Surrogate-model predictions

Formula, Theory, Remark, Separation work [J m⁻²]
MnTiO3 (0001)/CuPN2 (100) stack, surrogate r2SCAN+rVV10, -, 1.85
Al (111)/TbMg (111) stack, surrogate r2SCAN+rVV10, -, 2.26
LaSn3 (100)/Cu (100) stack, surrogate r2SCAN+rVV10, -, 2.25
Zr3AlN (001)/MgI2 (01-11) stack, surrogate r2SCAN+rVV10, this method failed a lab check: work of separation, 0.94
Na2PtO2 (011)/rhombohedral Al2O3 (0001) stack, surrogate r2SCAN+rVV10, -, 1.7
TaNi3 (010)/MnPt (110) stack, surrogate r2SCAN+rVV10, -, 4.31
TaGe2 (10-10)/ZnGeAs2 (110) stack, surrogate r2SCAN+rVV10, this method failed a lab check: work of separation, 1.59
Cu3Sn (001)/AlInN2 (010) [wurtzite (10-10)] stack, surrogate r2SCAN+rVV10, this method failed a lab check: work of separation, 1.87
Ru (0001)/LaZn5 (0001) stack, surrogate r2SCAN+rVV10, -, 4.11
P63mc MoN(11-20) on P4/mmm CoPt(001), surrogate r2SCAN+rVV10, -, 4.04
FeAl3Si2 (001)/Al (100) stack, surrogate r2SCAN+rVV10, -, 2.03
V (110)/PtS (101) stack, surrogate r2SCAN+rVV10, this method failed a lab check: work of separation, 4.02
Pbam Ru5Si3(100) on I4/mmm Gd2BiO2(001), surrogate r2SCAN+rVV10, -, 3.24
Y3Ge4 (001)/PtSi (101) stack, surrogate r2SCAN+rVV10, -, 2.28